Estimates, from a fitted model

For each compound: ML-estimated nanoindentation hardness [GPa]; ML-estimated formation enthalpy [eV atom⁻¹]; ML-estimated atomic volume [Å³]; ML-estimated Debye temperature [K]
TaNbCrMoW 6.5, -0.07, 15.96, 340
cubic ZrTiC (No. 229) 9.7, -0.77, 15.03, 440
Pt0.15Rh0.85 0.99, -0.01, 13.97, 420
Ta4VC5 34.5, -0.69, 10.74, 610
BaHoAgS3 2.29, -1.87, 24.1, 250
As8SnPb3Se15S2 0.81, -0.25, 25.3, 180
Mg6TbCr6 3.10, 0.07, 18.27, 360
SrSmAgS3 2.21, -1.83, 23.5, 260
Cr3Fe3Pd3Pt 2.83, -0.12, 13.71, 350
C2MnSc2 10.3, -0.63, 12.95, 520
Bi0.65Sb1.35Te3 0.63, -0.13, 32.4, 170
PtTaYMnZr 6.4, -0.54, 19.29, 240
ordered TiSi0.5Ge0.5 10.9, -0.71, 15.54, 530
Tl2Ge(SiO3)2 3.98, -2.15, 16.48, 270
TaWY 4.18, 0.04, 21.1, 220
Ho2Ti6Al6Si3C9 8.3, -0.67, 12.58, 660